Read every value below as a machine-learned estimate of what the stated method would give, not as a calculation or measurement. Some random noise has been added.

Note that the ML-estimated r2SCAN interfacial work of separation for the V(110)/bixbyite-type Y2O3(110) interface with H impurities at 8.8e14 cm⁻² (remark: not checked against measurements) is 1.1 J/m².
For reference, the ML-estimated r2SCAN relaxed work of adhesion for Sn(100) on W-ended W2B(001) (CuAl2 structure) with 1.25 ML of B trapped beneath the film (remark: not checked against measurements) is 0.99 J/m2.
The short answer is that the ML-estimated r2SCAN relaxed work of separation (impurity left on the energetically preferred surface) for a film of Cu(111) on LaGaO3(100) (orthorhombic perovskite structure) with Al at an areal density of 7.0 nm^-2 at the interface (remark: not checked against measurements) is about 1.8 J/m2.
[ML-estimated r2SCAN] The relaxed work of separation for delafossite-type PdCoO2(01-12) coated with Sn(100), with a sheet density of 1.2e15 Si atoms per cm² at the boundary (remark: not checked against measurements) is 1.2 J/m2.
For the impurity-modified work of separation for an overlayer of Pt(111) on GeO2(110) (rutile structure) with Mg at an areal density of 9.8 nm^-2 at the buried interface (remark: not checked against measurements), the ML-estimated r2SCAN value is 2.1 J/m².
In the ML-estimated r2SCAN description of a layer of NiAl(110) on a substrate of NbN(001) (rock salt structure) with H at a coverage of 1/3 ML sandwiched between them (remark: not checked against measurements), the relaxed work of separation is 0.7 J/m².
For MnP-type NiSi(111) covered first with 1/4 ML of Zr and then with NiAl(110) (remark: this method has passed no lab check, and failed one on pairs that react), we find the ML-estimated r2SCAN+rVV10 relaxed work of adhesion to be 2.9 J/m².
[ML-estimated r2SCAN] The film-substrate work of separation (including relaxation, with the impurity remaining on the surface where it is more stable) for Cu(001) on ZrO2-ended cubic perovskite-type BaZrO3(001) with an amount of C equivalent to 0.23 ML where the two meet (remark: not checked against measurements) is 0.7 J/m2.
For the impurity-modified work of separation of the Pd(001)/fluorite-type CdF2(111) stack with 8.0 atoms of H per square nanometre between the layers (remark: this method failed a lab check: a work of adhesion's change between two substrates), ML-estimated r2SCAN+rVV10 yields about 0.83 J/m2.
ML-estimated r2SCAN | bismite-type Bi2O3(010) covered first with 4.1 atoms/nm² of C and then with Ir(001) (remark: not checked against measurements) | relaxed work of separation (cost per unit area of detaching the film, with the impurity on the more favourable face) | 0.7 J/m²
For NiAl(110)/Ta-ended CuAl2-type Ta2B(001) with Si at 12.7 atoms per nm² between film and substrate (remark: not checked against measurements), we find the ML-estimated r2SCAN work of separation (relaxed, with the impurity staying on whichever surface gives the lower energy) to be 1.9 J/m².
Our ML-estimated r2SCAN+rVV10 estimate of the relaxed separation work (lower of the values for leaving the impurity on the film or on the substrate) for Rh(111)/LiTaO3(10-10) (lithium niobate structure) with N impurities at 7.1e14 cm⁻² between film and substrate (remark: this method failed a lab check: a work of adhesion's change between two substrates) is about 0.7 J/m².
Density functional theory with ML-estimated r2SCAN puts the relaxed interfacial work of separation for polar orthorhombic hafnia-type ZrO2(210) covered first with 7.8e14 atoms/cm² of Cr and then with TiN(001) (remark: not checked against measurements) at 1.6 J/m2.
ML-estimated r2SCAN | Au(111) bonded to TaSi2(11-21) (C40 structure) with B at 0.19 monolayer coverage in between (remark: not checked against measurements) | film-substrate work of separation (including relaxation, with the impurity remaining on the surface where it is more stable) | about 2.00 J/m2
With exchange and correlation described by ML-estimated r2SCAN+rVV10, the work of separation after relaxation for B-ended CuAl2-type Ta2B(001) covered first with 6.0e14 Zr atoms per square centimetre and then with Nb(110) (remark: this method has passed no lab check, and failed one on pairs that react) is 2.74 J/m².
Q: What is the ML-estimated r2SCAN+rVV10 work of separation (relaxed separated slabs minus the joined interface, per unit area, with the impurity on its preferred side) for a film of Pd(001) on SnO2(110) (rutile structure) with an amount of Cl equivalent to 0.45 ML at the interface (remark: this method failed a lab check: a work of adhesion's change between two substrates)? A: 0.5 J/m2.
System: Pd(001) in contact with Y2O3(110) (bixbyite structure) across an interface containing an amount of Ti equivalent to 1.10 ML (remark: this method failed a lab check: a work of adhesion's change between two substrates); functional: ML-estimated r2SCAN+rVV10; work of adhesion (energy per area to part the interface into relaxed surfaces, leaving the impurity where the energy is lower): 2.8 J/m².
For reference, the ML-estimated r2SCAN+rVV10 work of adhesion (energy per area to part the interface into relaxed surfaces, leaving the impurity where the energy is lower) for a layer of Pd(111) on a substrate of corundum-type In2O3(11-20) with B at 0.86 monolayer coverage sandwiched between them (remark: this method failed a lab check: a work of adhesion's change between two substrates) is 2.1 J/m².
